Estimates from a network trained on simulations for possibly hypothetical materials (not first-principles results)

When PdZn4 [P3121] is calculated with ML-r²SCAN (remark: probably metallic, and in good metals electrons carry most of the heat), the minimum lattice thermal conductivity is 0.831 W m⁻¹ K⁻¹.